Estimated by a model fitted to DFT

[ML-estimated HSE06] bixbyite In2O3 (space group Ia-3), single O vacancy in the first coordination shell of interstitial Be: pair binding energy for a Fermi level at mid-gap = -1.27 eV